These calculated values have been blurred a little, so none is exact

At the approximate HSE06 hybrid DFT level, an interstitial H atom adjacent to a S atom occupying an O lattice site in baddeleyite-type HfO2 (remark: a level of S_O–H_i may be missing) shows a transition level ε(+1/-1) measured from the VBM of 4.05 eV. At the approximate HSE06 hybrid DFT level, Al on Ti's site next to Mg on Ti's site in rutile TiO2 (P42/mnm) (remark: sensitive to the host's soft mode; the host may rearrange around Al_Ti–Mg_Ti(+1)) shows a transition level ε(+1/0) measured from the VBM of 0.22 eV. According to approximate HSE06 hybrid DFT, N on O's site next to Ti on Hf's site in HfSiO4 (I41/amd) has a transition level ε(-1/-2) measured from the VBM of 4.74 eV. According to approximate HSE06 hybrid DFT, a Si atom occupying an Al lattice site adjacent to an O atom occupying a N lattice site in AlN has a transition level ε(+2/0) measured from the VBM of 3.32 eV. According to approximate HSE06 hybrid DFT, Au on Si's site next to interstitial Li in diamond cubic Si (Fd-3m) has a transition level ε(+1/0) measured from the VBM of 0.28 eV. According to approximate HSE06 hybrid DFT, a missing In atom adjacent to a Sn atom occupying an In lattice site in monoclinic InGaZnO4 (P2/m) (compositionally ordered alloy) (remark: Sn_In–v_In(+2) can rearrange into a lower defect; the host may rearrange around Sn_In–v_In(+2); a lower state of Sn_In–v_In(+2) may be missing; the host may rearrange around Sn_In–v_In(+1)) has a transition level ε(+2/+1) measured from the VBM of 0.55 eV. At the approximate HSE06 hybrid DFT level, an Y atom occupying an Al lattice site adjacent to a C atom occupying an Al lattice site in sapphire (Al2O3) (remark: C_Al–Y_Al(-3) can rearrange into a lower defect; C_Al–Y_Al(-3) is lower with its parts further apart; C_Al–Y_Al(-3) has rearranged away from the named sites) shows a transition level ε(-1/-3) measured from the VBM of 6.3 eV. According to approximate HSE06 hybrid DFT, C on Si's site next to interstitial Cu in alpha-quartz SiO2 (P3221) (remark: C_Si–Cu_i(-2) can rearrange into a lower defect; the host may rearrange around C_Si–Cu_i(-2); some electrons of C_Si–Cu_i(-2) may be the host's own; C_Si–Cu_i(-3) can rearrange into a lower defect; the host may rearrange around C_Si–Cu_i(-3); some electrons of C_Si–Cu_i(-3) may be the host's own; C_Si–Cu_i(-3) may not be converged; C_Si–Cu_i can rearrange into a lower defect) has a transition level ε(-2/-3) measured from the VBM of 7.78 eV. According to approximate HSE06 hybrid DFT, a missing C atom adjacent to a N atom occupying a C lattice site in 3C-SiC has a transition level ε(0/-1) measured from the VBM of 2.49 eV. According to approximate HSE06 hybrid DFT, a Ti atom occupying a Ga lattice site adjacent to a S atom occupying an O lattice site in beta-Ga2O3 (remark: S_O–Ti_Ga(+5) may not be converged) has a transition level ε(+5/+3) measured from the VBM of 0.68 eV. At the approximate HSE06 hybrid DFT level, an Y atom occupying a Zr lattice site adjacent to a Ga atom occupying a Hf lattice site in monoclinic ordered Hf0.5Zr0.5O2 (Pc) (compositionally ordered alloy) (remark: Ga_Hf–Y_Zr(-4) can rearrange into a lower defect; some electrons of Ga_Hf–Y_Zr(-4) may be the host's own; the host may rearrange around Ga_Hf–Y_Zr(-4)) shows a transition level ε(-2/-4) measured from the VBM of 5.39 eV. At the approximate HSE06 hybrid DFT level, a Zn atom occupying a Ga lattice site adjacent to a Mn atom occupying a Ga lattice site in GaN shows a transition level ε(0/-1) measured from the VBM of 1.64 eV. At the approximate HSE06 hybrid DFT level, an interstitial H atom adjacent to a B atom occupying a Si lattice site in β-Si3N4 shows a transition level ε(0/-2) measured from the VBM of 3.89 eV. At the approximate HSE06 hybrid DFT level, a Nb atom occupying a Zr lattice site adjacent to a N atom occupying an O lattice site in monoclinic ZrO2 (remark: N_O–Nb_Zr(+5) may not be converged) shows a transition level ε(+5/+3) measured from the VBM of 1.54 eV.